Surrogate-model predictions

{"compound": "α-quartz SiO2", "space_group": "P3221", "system": "Sn-on-Si substitution directly beside an interstitial Be atom", "method": "estimated HSE06", "remark": "shallow levels aren't counted", "+2/+1 level relative to the VBM [eV]": 3.23}
{"compound": "bixbyite Y2O3", "system": "La at an Y site next to an O_i interstitial", "method": "ML-estimated HSE06", "fixed-charge binding energy for La_Y(0) + O_i(+1) → La_Y–O_i(+1) [eV]": 0.14}
{"compound": "w-AlN", "system": "1NN complex of one Zr atom in place of a host Al atom with C at a site normally held by Al", "method": "estimated HSE06", "remark": "shallow levels aren't counted", "thermodynamic +1/0 level above the valence band [eV]": 3.28}
{"compound": "4H-SiC", "system": "complex of substitutional As on the C site and interstitial O at nearest-neighbour separation", "method": "estimated HSE06", "remark": "shallow levels aren't counted", "ε(+1/-1) above the valence band maximum [eV]": 1.96}
{"compound": "hexagonal GaN", "system": "one H atom in an interstitial position and substitutional N on the Ga site side by side", "method": "ML-predicted HSE06", "pair binding energy at total charge +1 [eV]": 2.25}
{"compound": "zinc-blende ZnTe", "system": "Ta interstitial carrying total charge +2", "method": "ML-estimated r2SCAN", "activation energy for migration [eV]": 1.17}
{"compound": "hexagonal La2O3", "system": "P atom occupying a La site paired with substitutional Sr on the La sublattice", "method": "ML-HSE06", "binding energy with pair and constituents neutral [eV]": 2.95}
{"compound": "HfZrO4", "space_group": "Pc", "system": "complex of arsenic replacing an oxygen atom and an extra, interstitial oxygen atom, an ordered alloy", "method": "surrogate HSE06", "charge-conserving binding energy for As_O(+5) + O_i(0) → As_O–O_i(+5) [eV]": 2.99}
{"compound": "bulk 2H-WSe2", "system": "interstitial Pd carrying total charge +2", "method": "ML-estimated r2SCAN", "migration barrier [eV]": 1.05}
{"compound": "CuAu-I ordered InGaAs2", "system": "Sn substituting for Ga and an interstitial Fe atom side by side, an ordered alloy", "method": "ML-predicted HSE06", "remark": "shallow levels aren't counted", "transition level below conduction band (+2/+1) [eV]": 0.39}
{"compound": "bixbyite In2O3", "system": "As_O-V_In complex", "method": "ML-predicted HSE06", "remark": "shallow levels aren't counted", "energy of the +2/+1 transition above the valence band top [eV]": 2.2}
{"compound": "C", "space_group": "Fd-3m", "system": "P on C's site next to Pd on C's site", "method": "ML-HSE06", "charge-conserving binding energy for P_C(+1) + Pd_C(-1) → P_C–Pd_C(0) [eV]": 1.31}
{"compound": "h-BN", "system": "F occupying one N site next to a single Si atom replacing B", "method": "estimated HSE06", "remark": "shallow levels aren't counted", "transition level above valence band (+3/+1) [eV]": 0.61}
{"compound": "monoclinic HfO2", "system": "nearest-neighbour configuration of a single O interstitial and substitutional P on the Hf site", "method": "ML-HSE06", "remark": "shallow levels aren't counted", "transition level above valence band (+2/+1) [eV]": 0.9}
{"compound": "GaP", "system": "Y on the Ga site paired with a Ga vacancy with charge -3, zinc-blende", "method": "ML-estimated r2SCAN", "migration enthalpy [eV]": 2.27}
{"compound": "hafnon, HfSiO4", "system": "complex of Ge in place of one Si atom and a missing Si atom", "method": "ML-estimated HSE06", "energy gain upon Ge_Si(+1) + v_Si(0) → Ge_Si–v_Si(+1) [eV]": 0.52}
{"compound": "silicon", "system": "Ag_Si-Se_Si pair", "method": "ML-HSE06", "remark": "shallow levels aren't counted", "E(+2/+1) − E_VBM [eV]": 0.02}
{"compound": "beta-Si3N4", "space_group": "P63/m", "system": "Ga_Si-V_N complex", "method": "estimated HSE06", "complex binding energy, Ga_Si(-1) + v_N(0) → Ga_Si–v_N(-1) [eV]": 0.99}
{"compound": "rutile SnO2", "system": "first-neighbour pair formed by Br at a site normally held by O and one Mg atom in place of a host Sn atom", "method": "ML-HSE06", "equilibrium binding energy at mid-gap [eV]": 1.62}
{"compound": "C-type Sc2O3", "system": "Re_Sc substitution paired with a S_O substitution", "method": "estimated HSE06", "remark": "shallow levels aren't counted", "thermodynamic charge transition level (+2/+1) from the valence band [eV]": 3.05}
{"compound": "ZnSe", "system": "Sb on interstitial sites [+3], zinc-blende", "method": "ML-r2SCAN", "migration barrier [eV]": 1.34}
{"compound": "β-Ga2O3", "system": "Br on O's site next to Mo on Ga's site", "method": "ML-predicted HSE06", "remark": "shallow levels aren't counted", "energy of the +4/+3 transition above the valence band top [eV]": 1.02}
{"compound": "ZrSiO4", "space_group": "I41/amd", "system": "Sn on Zr's site next to a vacancy of Si", "method": "ML-predicted HSE06", "fixed-charge binding energy for Sn_Zr(0) + v_Si(0) → Sn_Zr–v_Si(0) [eV]": 0.32}
{"compound": "monoclinic ZrO2", "system": "complex of Cl in place of one O atom and Cu substituting for Zr", "method": "ML-HSE06", "binding energy with pair and constituents neutral [eV]": 5.71}
{"compound": "quartz-type GeO2", "system": "1NN complex of the C interstitial with F at a site normally held by O", "method": "ML-estimated HSE06", "binding energy (positive if they attract) (Fermi level at the conduction band's bottom) [eV]": 1.37}
{"compound": "rhombohedral LaAlO3", "system": "Sb in place of one La atom paired with an extra, interstitial O atom", "method": "surrogate HSE06", "binding energy (positive if they attract) (Sb_La(-2) + O_i(-2) → Sb_La–O_i(-4)) [eV]": 0.28}
{"compound": "germanium", "system": "interstitial Li next to interstitial O", "method": "ML-estimated HSE06", "complex binding energy with E_F at the valence band's top [eV]": 0.38}
{"compound": "bulk 2H-WS2", "system": "nearest-neighbour configuration of an extra Na atom between lattice sites and substitutional Ga on the W site", "method": "ML-estimated HSE06", "remark": "shallow levels aren't counted", "thermodynamic -1/-2 level above the valence band [eV]": 0.62}
{"compound": "tetragonal SrTiO3", "space_group": "I4/mcm", "system": "substitutional chlorine on the oxygen sublattice next to a H_i interstitial", "method": "ML-estimated HSE06", "binding energy of the pair in charge state +2 [eV]": -0.08}
{"compound": "wurtzite ZnO", "space_group": "P63mc", "system": "complex of substitutional Mo on the Zn sublattice and Zr at a Zn site", "method": "ML-predicted HSE06", "energy released by the reaction Mo_Zn(+1) + Zr_Zn(+2) → Mo_Zn–Zr_Zn(+3) [eV]": -0.75}
{"compound": "anatase TiO2", "system": "As-on-Ti substitution directly beside the Y-on-Ti substitution", "method": "ML-estimated HSE06", "remark": "shallow levels aren't counted", "(+1/0) level measured from the valence band maximum [eV]": 0.94}
{"compound": "Al2O3", "system": "Cd interstitial in the +2 charge state, corundum", "method": "surrogate HSE06", "migration barrier [eV]": 2.1}